* Au<sub>2</sub>BaSiS<sub>4</sub> (space group P422, #89), silicon vacancy: ML-HSE06 (remark: further charges may be stable) (-1/0) acceptor level above the valence band 0.65 eV
* C<sub>4</sub>H<sub>8</sub>Br<sub>2</sub>CdN<sub>8</sub> (space group P2<sub>1</sub>/c, #14): ML-r2SCAN+rVV10 m<sub>h</sub> 4.7 m₀